Machine-learning estimates, not calculations

crystal, symmetry, system, functional, remark, result
Si2N2O, Cmc21, "Pt migration by the interstitial mechanism, orthorhombic, charge +2", ML-predicted r2SCAN, -, migration barrier 0.93 eV
cubic BN, -, Na-on-B substitution next to K occupying one B site, ML-HSE06, -, pair binding energy at total charge +2 2.99 eV
bixbyite Y2O3, -, Mn_Y-Cu_i pair, ML-HSE06, -, binding energy of the complex formed via Mn_Y(-1) + Cu_i(-1) → Mn_Y–Cu_i(-2) 0.58 eV
rutile SnO2, -, F interstitial immediately neighbouring a single Ta atom replacing Sn, surrogate HSE06, shallow levels aren't counted, transition level above valence band (+1/0) 0.63 eV